Approximate values: calculated results with some random noise added.

In the approximate r2SCAN+rVV10 with HSE06 band edges description of Pnnm PtO2(110) on Fm-3m PbSe(100), the VBO (PtO2 − PbSe) is -1.13 eV.
This section concerns P63/mmc MoS2(0001) with a Pnma NdBO3(011) overlayer (remark: 4f levels left out), whose VBO (NdBO3 − MoS2) in approximate r2SCAN+rVV10 with HSE06 band edges is -0.45 eV.
Within approximate r2SCAN+rVV10 with HSE06 band edges, the VBO (PtS − GeTe) for R3m GeTe(11-20) with a P42/mmc PtS(101) overlayer comes to about -0.9 eV.
The approximate r2SCAN+rVV10 with HSE06 band edges value of the VBO (MgSc2S4 − Sc4C3) for Fd-3m MgSc2S4(100) on I-43d Sc4C3(100) is about -2.33 eV.
Approximate r2SCAN+rVV10 with HSE06 band edges | Pnma CaSnO3(001) with a R-3m CdCN2(11-20) overlayer | VBO (CdCN2 − CaSnO3) | 1.19 eV
